Rough figures, taken from calculations and perturbed at random.

With approximate DFT-r2SCAN, the segregation energy (from the interior of Al0.25Ga0.75As) for substitutional Si on the Al or Ga site at the Al0.25Ga0.75As/GaAs(001) heterointerface (0.78×10¹⁴ atoms/cm²) is 0.0 eV.
The value we adopt for the approximate DFT-r2SCAN transition level above valence band (0/-2) of the complex formed by magnesium-site gallium and magnesium-site lithium in rock-salt MgO is about 5.4 eV.
Property: top of the highest hop in which the guest moves; system: vacancy-assisted diffusion of substitutional tungsten on silver sites in cubic Ag (Fm-3m, fcc) (remark: The lowest form has the vacancy as far from the guest as the definition allows, so they may repel, and be kept together only by the definition); approximate DFT-r2SCAN value: about 1.1 eV.
The electron barrier from the first layer into the second for a Ge/Sn0.125Si0.875 heterostructure on Ge(001), according to approximate HSE06 + SOC, is -0.44 eV.
The table lists the approximate r²SCAN+rVV10 with HSE06 band edges electron barrier from the lower sheet into the upper for monolayer ZrS3 stacked on monolayer WSe2 as -1.20 eV.
Q: What is the approximate HSE06 (Ansatz, on a learned potential's structure, mesh ang: 24) segregation energy per defect for Ir Σ11(113) GB + H (interstitial, site 1)? A: about -0.31 eV.
The approximate DFT-HSE06 number for the migration barrier (in all three dimensions) of diffusion of interstitial copper in cubic Si (Fd-3m, diamond-cubic, charge state 0, unpaired electrons: 1) (remark: At the lowest form or the saddle a carrier is only weakly bound, and spreads over much of the supercell) is 0.35 eV.
The transition level above valence band (+6/+4) for C on O's site next to Zr on Hf's site in HfO2 (Pca21) (remark: C_O–Zr_Hf(+6) has rearranged away from the named sites; the host may rearrange around C_O–Zr_Hf(+6); C_O–Zr_Hf(+6) may not be converged; the host may rearrange around C_O–Zr_Hf(+4); C_O–Zr_Hf(+4) may not be converged), according to approximate DFT-HSE06, is 2.52 eV.
For the metastable transition level above valence band (-1/-2) for La on Zr's site next to Sc on Hf's site in HfZrO4 (Pc, an ordered alloy), the approximate DFT-HSE06 value is 0.73 eV.
Property: migration barrier (in all three dimensions); system: diffusion of interstitial fluorine in cubic GaSb (F-43m, zinc-blende, charge state -1); approximate DFT-r2SCAN value: 0.21 eV.
Estimated migration barrier (in all three dimensions) for diffusion of interstitial silver in cubic Y2O3 (Ia-3, bixbyite, charge state +1) (approximate DFT-HSE06): 0.5 eV.
[approximate DFT-r2SCAN] The transition level above valence band (0/-2) for the complex formed by hafnium-site yttrium and a hydrogen interstitial defect in monoclinic HfZrO4 (Pc, ordered alloy phase) is about 3.14 eV.
Estimated migration barrier (within the (0 0 1) plane) for diffusion of interstitial zirconium in hexagonal SiC (P6_3mc, 4H, charge state 0, unpaired electrons: 2) (remark: If the spin changes on the way, to 0 unpaired electrons, the barrier in r2SCAN could be as low as 1.45 eV; If the spin changes on the way, to 0 unpaired electrons, the barrier in HSE06 could be as low as 1.50 eV) (approximate DFT-HSE06): 2.06 eV.
For the complex formed by hafnium-site barium and oxygen-site carbon in monoclinic HfO2 (remark: Ba_Hf–C_O(-2) has rearranged away from the named sites; the host may rearrange around Ba_Hf–C_O(-2)), approximate DFT-HSE06 gives the binding energy (positive if they attract) (Ba_Hf(-2) + C_O(0) → Ba_Hf–C_O(-2)) as 1.80 eV.
System: As substituting for Si in the film (site 1, 2 Ti and 2 Si neighbors) of the amorphous Ti0.50Si0.50/Si contact (wide sample 9); functional: approximate HSE06 + SOC; shift of the electron barrier: about 0.0 eV.
When the chlorine interstitial at the interface between Al0.25Ga0.75As and the GaAs(001) substrate (1.56×10¹⁴ atoms/cm²) is treated with approximate DFT-HSE06, the energy relative to the main interface site (as an interstitial, in the interior of GaAs) is about 0.31 eV.
What does approximate DFT-r2SCAN give for the transition level above valence band (0/-2) of the complex formed by nitrogen-site carbon and a hydrogen interstitial defect in beta-Si3N4? about 4.29 eV.
